Properties predicted by machine learning:

Ga₂CaB₂O₇ in #63 | ML-r2SCAN | static permittivity 9
Mo₂Zn₃O₉ in #2 | ML-HSE06 | predicted band gap 4.6 eV
Ru₂BaO₆ in #162, Ba vacancy migration, ion charge: 2, path: the easiest | ML-HSE06 on a learned potential's paths | migration barrier 2.0 eV
BaPb2(CO3)2F2 in R-3m | ML-HSE06 | predicted band gap 5.3 eV
Fe(110) on ReB2(10−10) (rhenium diboride structure) | ML-r²SCAN+rVV10 (remark: this method failed a lab check) | work of separation 5.1 J/m²
crystalline Ta₃Cd on zirconia | ML-r2SCAN (remark: a learned potential made the glass) | unrelaxed work of separation 3.2 J/m²
Fe3Ir2Pd in P4/mmm | ML-r2SCAN | plasma frequency 4.1 eV
AlMgH₅ in #14 | ML-r2SCAN | hole mass 1.1 m_e
Sc2Fe3Ge in P63/mmc, neutral Ge vacancy, Ge-rich | ML-r2SCAN | defect formation energy 3.5 eV
MgS₀.₂₅Se₀.₆₂₅Te₀.₁₂₅–In₀.₄₃₇₅Al₀.₄₃₇₅Ga₀.₁₂₅As heterointerface on a (001) In₀.₅₆₂₅Al₀.₄₃₇₅P substrate | ML-HSE06 + SOC (remark: this method failed a lab check) | electron barrier from the first layer into the second -0.4 eV
orthorhombic CaTi₂O₄ (001)/trigonal CaMg₂Bi₂ (0001) interface | ML-r²SCAN+rVV10 with HSE06 band edges (remark: this method failed a lab check) | electron barrier 0.5 eV
Ag₂Ca₄Ba in #11 | ML-r2SCAN | plasma frequency 2.4 eV